Estimates for ideal, clean interfaces

Pm-3n Nb3Pt(100) on Pnnm PtGe2(010) by ML-r2SCAN+rVV10 → ideal work of separation 3.4 J m⁻²
TiAlN$_2$ (001) [rock salt (100)] on Au (110) by ML-r2SCAN+rVV10 → ideal work of separation 2.2 J m⁻²
NbSe$_3$ (001) on LaH$_2$ (110) by ML-r2SCAN+rVV10 → ideal work of separation 1.7 J m⁻²
Fm-3m CaS(100) on Pm-3m TlBr(110) by ML-r2SCAN+rVV10 → ideal work of separation 0.4 J m⁻²